| crystal | space group | theory | effective mass (holes) [m_0] |
|---|---|---|---|
| Gd₂SiAt₂ | #164 | ML-r2SCAN+rVV10 | 0.9 |
| Ni₂ZnMoO₆ | #12 | ML-r²SCAN | 2.6 |
| BaMg(SeO₄)₂ | #164 | ML-r²SCAN | 3.2 |
| YAlH₆ | #166 | ML-r²SCAN | 0.6 |
| KNaMn₂O₈ | #119 | ML-r²SCAN | 7 |
| DyTiTl3TeS4 | P21/c | ML-r2SCAN+rVV10 | 0.8 |
| Cs₇Rb₃Tl₆Pd₃F₂₂ | #2 | ML-r²SCAN | 8 |
| RbNaCrO₄ | #159 | ML-r²SCAN | 6 |
| RbVH₂Cl₈ | #12 | ML-r2SCAN+rVV10 | 2.4 |
| K3La3Ge3Te4Se2S12 | Cm | ML-r2SCAN+rVV10 | 1.0 |
| Be₂Zn₆Cd₄Te₉S₃ | #12 | ML-r²SCAN | 0.5 |
| alpha-MgSO₄ | - | ML-r²SCAN | 2.6 |
| CsTlGeO3 | C2/c | ML-r²SCAN | 2.1 |
| CaZn(BO3)F | P-6 | ML-r²SCAN | 3 |
| LiLaSiO₄ | #7 | ML-r²SCAN | 4 |
| KNa₂RbBr₄ | #63 | ML-r2SCAN+rVV10 | 3.2 |